Estimates from a network trained on simulations for known or invented materials (not first-principles results).

YZrNi2Si2 (Pmn21), (010) surface by ML-RPBE -> DFT-RPBE adsorption energy E$_{ads}$ of H -0.74 eV
CoNiSi(1 0 0) surface (No. 26) by ML-RPBE -> DFT-RPBE adsorption energy E$_{ads}$ of C 2.37 eV
Cr$_{3}$MnO(3 1 0) surface (No. 221) by ML-r2SCAN meta-GGA -> r2SCAN-calculated nitrogen adsorption energy ΔE_N -2.00 eV
ZnSnSb$_{2}$(10$\bar{1}$1) surface (No. 155) by an ML model of the study of adsorption in HSE06 (starting from r2SCAN+rVV10's structures) -> HSE06 adsorption energy of S -0.15 eV
CdZn$_{2}$Se$_{3}$(0 1 0) surface (No. 9) by an ML model of the study of adsorption in HSE06+D4 (starting from r2SCAN's structures) -> HSE06-D4 adsorption energy of OH 1.46 eV
SrNi6Cu6 (Immm), (010) surface by ML-r2SCAN meta-GGA -> r2SCAN-calculated hydrogen adsorption energy ΔE_H -0.78 eV
Ba$_{2}$FeCrO$_{5}$(0 1 0) surface (No. 26) by an ML model of the study of adsorption in HSE06 (starting from r2SCAN+rVV10's structures) -> HSE06 adsorption energy of H -0.76 eV
HfTi$_{4}$VN$_{5}$(10$\bar{1}$0) surface (No. 173) by ML-r2SCAN meta-GGA -> adsorption energy of OOH calculated with the r²SCAN functional 1.37 eV